Machine-learning estimates, not calculations

Formula, Space group, Case, Method, Remark, Result
rutile GeO2, P42/mnm, Se on O's site next to interstitial Cu, estimated HSE06 hybrid DFT, shallow levels aren't counted, ε(+/2+) − Ev 1.81 eV
CaF2, Fm-3m, N on F's site next to Y on Ca's site, ML-predicted HSE06 hybrid DFT, shallow levels aren't counted, ε(−/0) − Ev 4.52 eV
h-boron nitride, -, gallium incorporated on the nitrogen sublattice adjacent to sulfur incorporated on the nitrogen sublattice, ML-HSE06 hybrid DFT, shallow levels aren't counted, ε(−/0) − Ev 3.77 eV
beta-Ga2O3, C2/m, Ca on Ga's site next to interstitial Be, surrogate HSE06 hybrid DFT, shallow levels aren't counted, ε(+/2+) − Ev 0.18 eV